monolayer arsenene on CoSi2(110) by ML-r²SCAN+rVV10 → work per unit area to rigidly separate the interface 1.3 J/m^2
(112) Ca5 In3 surface (space group I4/mcm) by ML-DFT (r2SCAN) → vacuum work function 2.8 eV
B1 Nb6 Sc1 Sn1 (space group Cm) by ML-DFT (r2SCAN) → shear elastic modulus 61 GPa
Ge2 Li4 Ti3 (space group P-62m), V(Li) (q = 0) center, in the lithium-rich limit by ML-DFT (r2SCAN) → energy of formation 0.6 eV
Li3H2 (space group R-3m) by ML-r²SCAN+rVV10 → shear elastic modulus 20 GPa
Bi1 Cl6 Fe1 Tl1 (space group C2) by ML-r²SCAN+U+rVV10 → shear elastic modulus 7 GPa
O12 Pb1 S2 Se1 Sr2 (space group C2/m) by ML-DFT (r2SCAN) → hole effective mass 5 mₑ
Al0.875Ga0.125As0.625Sb0.375/In0.5625Al0.4375As0.5625Sb0.4375 heterojunction, pseudomorphic on In0.8125Al0.1875As(110) by ML-HSE06 with spin–orbit coupling (remark: this method failed a lab check) → valence band offset ΔE_v (positive if lower in In0.5625Al0.4375As0.5625Sb0.4375) -0.2 eV
(001) Co3 Ti4 W1 surface (space group I4/mmm) by ML-DFT (r2SCAN) → vacuum work function 4.0 eV
Cu4 F3 Ge16 H16 P1 (space group P-1) by ML-hybrid DFT (HSE06) → estimated band gap 1.7 eV
PtTe in bilayer form by ML-r²SCAN+rVV10 (remark: this method failed a lab check) → ideal work of separation 0.71 J/m^2
Li1 N1 Pd2 Ti3 (space group Pmma) by ML-DFT (r2SCAN) → shear elastic modulus 59 GPa
La1 Mg3 (space group P1) by ML-r²SCAN+D4 → shear elastic modulus 19 GPa
As2 Ir3 Ta1 (space group Pnma) by ML-DFT (r2SCAN) → estimated band gap 0.0 eV
Sn0.8P0.2O2.1 on a 4H-SiC substrate by ML-r²SCAN with hybrid band edges (remark: a learned potential made the glass; this method failed a lab check) → conduction band offset ΔE_c (positive if lower in 4H-SiC) -1.4 eV
glassy B0.69Bi0.31Ox by ML-DFT (r2SCAN) (remark: a learned potential made the glass) → ε_s 11